Surrogate-model predictions

compound & theory & remark & work of separation [J/m^2] \\
\hline
PdHg(101) [P4/mmm] with a ScPt(110) [Pm-3m] overlayer & surrogate r²SCAN+rVV10 & - & 2.36 \\
AuZn(100) [Pm-3m] with a Ru(10-10) [P63/mmc] overlayer & surrogate r²SCAN+rVV10 & - & 3.79 \\
Sm2O2Se(01-11) [P-3m1] with a Mg(10-11) [P63/mmc] overlayer & surrogate r²SCAN+rVV10 & this method failed a lab check: work of separation & 1.16 \\
ZnSb2O6(101) [P42/mnm] with an Ag4SiO4(110) [P42/n] overlayer & surrogate r²SCAN+rVV10 & - & 1.28 \\